formula & symmetry & functional & result \\
\hline
Mg2P3SbSn2 & #5 & ML-r2SCAN+rVV10 & lattice vibrational free energy at 1000 K -361 meV atom⁻¹ \\
CaAgAu4In2 intermetallic & #166 & ML-r2SCAN & cohesive energy E_c 3.3 eV atom⁻¹ \\
AuC2GeTi4 & #187 & ML-r2SCAN & wavelength at the reflectance minimum 529 nm \\
Ta3Ru2 intermetallic & #65 & ML-r2SCAN & largest on-site spin moment (sphere-integrated) 0.4 μ_B \\
Ca4SiN4 & P21/c & ML-r2SCAN with spin–orbit coupling & SOC-induced valence-band spin splitting 0.0 meV \\
Al2BaCa3In6Zr4 & #166 & ML-r2SCAN & universal elastic anisotropy index 0.7 \\
Cu27Ge4Pd9Sn8 & #15 & ML-r2SCAN & interband imaginary permittivity ε″ at 0.75 eV 73 \\
Fe3Ni7Ge2 (iron nickel germanide) & #139 & ML-r2SCAN & normalized volume derivative of the magnetic moment, (V/M)(dM/dV) 0.7 \\